Estimates for ideal, clean interfaces

crystal	theory	remark	work of separation [J/m²]
Ag(111) with a HfH2(101) overlayer	ML-r2SCAN+rVV10	-	1.92
Sb2Te3(0001) with a LuMg(100) overlayer	ML-r2SCAN+rVV10	this method failed a lab check: work of separation	2.67
Mg2Sn(110) with a Zr5Ge3(10-10) overlayer	ML-r2SCAN+rVV10	this method failed a lab check: work of separation	2.28
RbHoSe2(10-11) with an Er(10-11) overlayer	ML-r2SCAN+rVV10	this method failed a lab check: work of separation	1.27
ferroelectric orthorhombic ZrO2(210) with a TaS2(0001) overlayer	ML-r2SCAN+rVV10	this method failed a lab check: work of separation	0.49
HfSi(001) with a Ru7B3(10-10) overlayer	ML-r2SCAN+rVV10	-	4.04
HfIr3(111) with a Ta2C(0001) overlayer	ML-r2SCAN+rVV10	-	6.07
K3Sb(0001) with a Co2MnSi(111) overlayer	ML-r2SCAN+rVV10	this method failed a lab check: work of separation	0.98
ZnO2H2(001) with a Pt(111) overlayer	ML-r2SCAN+rVV10	this method failed a lab check: work of separation	1.37
ZrS(001) with a Co2Si(001) overlayer	ML-r2SCAN+rVV10	-	2.26
K2O(111) with a Ca4As2O(101) overlayer	ML-r2SCAN+rVV10	-	0.95
Ni3Sn4(100) with a FeNi3(100) overlayer	ML-r2SCAN+rVV10	-	3.42
C2/m NbAs2(001) on Cmc21 Si2N2O(100)	ML-r2SCAN+rVV10	this method failed a lab check: work of separation	2.62
LiCl(100) with an Ag2ZnSnS4(001) overlayer	ML-r2SCAN+rVV10	-	0.26
YB2(10-10) with a Ti4O5(101) overlayer	ML-r2SCAN+rVV10	-	5.14
I4/mcm CoSn2(101) on Pbam Ru5Si3(010)	ML-r2SCAN+rVV10	-	2.55